Surrogate-model predictions

compound  system  method  binding energy (positive if they attract) (between neutral defects) [eV]
3C-SiC  Ge on Si's site next to interstitial K  estimated HSE06  0.06